Estimates for ideal, clean interfaces

Calculations on Pt(111)/SrNbO3(010) with estimated r2SCAN+rVV10 yield a work of separation per unit area of 3.16 J m⁻².